Properties predicted by machine learning for real and hypothetical materials

compound & space group & case & theory & remark & result \\
\hline
orthorhombic Sr2MgAs2 & Cmc2_1 & substitutional Lu impurity at the Sr site & ML-hybrid DFT (HSE06) & further charges may be stable & (+1/0) level relative to the valence band maximum 1.8 eV \\
amorphous Si67K33 oxide & - & - & ML-r2SCAN with HSE06's shift & a learned potential made the glass; this method failed a lab check & estimated band gap energy by the Tauc method 6.0 eV \\
orthorhombic Pa3MnBiBO12 & Amm2 & - & ML-hybrid DFT (HSE06) & - & estimated energy gap 2.8 eV \\
amorphous Fe70P21Al9 oxynitride with 50% N & - & - & ML-r2SCAN+rVV10 & a learned potential made the glass & formation energy per atom -1.3 eV/atom \\